Calculated results with some random noise added

hafnon (HfSiO4), P in place of one Si atom next to a vacancy on the Hf site
functional: approximate HSE06
remark: P_Si–v_Hf can rearrange into a lower defect
binding energy of the -1 complex: 1.39 eV